Surrogate-model predictions

Formula  Space group  Case  Functional  Result
baddeleyite-type hafnium dioxide  -  complex formed by substitutional Sn on the Hf site and substitutional Re on the Hf site (SnHf–ReHf)  ML-estimated DFT-HSE06  binding energy (positive if they attract) (Re_Hf(+1) + Sn_Hf(0) → Re_Hf–Sn_Hf(+1)) 0.07 eV
4H-silicon carbide  P63mc, hexagonal  fluorine substitutional on silicon adjacent to a manganese substitutional on carbon  ML-estimated DFT-HSE06  binding energy (positive if they attract) (F_Si(+1) + Mn_C(+1) → F_Si–Mn_C(+2)) 2.28 eV